Estimated by a model fitted to DFT

Compound & Symmetry & Case & Functional & Remark & Result \\
\hline
cubic C & Fd-3m & H at an interstitial site paired with Cl at an interstitial site & surrogate HSE06 & shallow levels aren't counted & transition level below conduction band (+1/0) 3.8 eV \\
wurtzite ZnO & P63mc & Sr on Zn's site next to interstitial N & ML-HSE06 & shallow levels aren't counted & transition level below conduction band (0/-1) 0.75 eV \\
cubic Ca1 F2 & Fm-3m & Sn atom occupying a Ca lattice site paired with a N atom occupying a F lattice site & ML-estimated HSE06 & shallow levels aren't counted & transition level below conduction band (+1/0) 5.87 eV \\
α-Al2O3 & R-3c & Li at an interstitial site paired with C at an interstitial site & estimated HSE06 & shallow levels aren't counted & transition level below conduction band (-1/-3) 0.02 eV \\
As1 Ga1 & - & Mg atom occupying a Ga lattice site paired with Ga on the As site & estimated HSE06 & shallow levels aren't counted & transition level below conduction band (0/-1) 0.81 eV \\
monoclinic HfO2 & - & Cu at an interstitial site paired with Co at an interstitial site & surrogate HSE06 & shallow levels aren't counted & transition level below conduction band (0/-1) 0.9 eV \\
monoclinic ZrO2 & P21/c & Fe on Zr's site next to Si on Zr's site & ML-estimated HSE06 & shallow levels aren't counted & transition level below conduction band (+2/+1) 4.66 eV \\